Estimates, from a fitted model

Table. ML-estimated coefficient of linear thermal expansion [10⁻⁶ K⁻¹].
ZrB0.192C0.768 7.0
MoP4Sr3 13.8
LaMn0.7Fe0.3O3 11.5
Cu2InNbO6 7.9
Ho4Si3O12 5.4
BaBi 17.4
Sc3GeSe2 (C2/c, monoclinic) 12.6
Bi0.25O0.75Sb0.15 8.2
Mg3.49Y0.01Sb0.7Bi1.3 (P-3m1, trigonal) 21.5
Sr4ErBi3O10 11.9
CoCl3 24.2
K4Re2OI10 33.6
NiRh0.3Co0.7 12.9
Ta2GdC (P63/mmc, hexagonal) 6.6
Tb2Co6Pt3O15 9.6
Lu2CSe 9.9
I41/amd ErAsO4 5.4
NFe(GeO3)2 7.4
Ta0.86Zr0.14 6.4
Dy0.05Tb0.95Ni0.74Bi1.9 14.1
LiY0.8Lu0.2F4 12.7
K2PbAs4O12 12.8
Ca3Zr3ICl21 24.7
Sr3Se4S11 18.4
Ce4InPt 13.5
Pt0.66Rh0.34 8.7
Ti3Au0.63Ga0.37C2 9.6
Hf2InN 8.5
Ti3GaC2 9.0
GeRu5Zr2 8.6
Ga6As 14.7
Zr3Ta6MoO23 1.4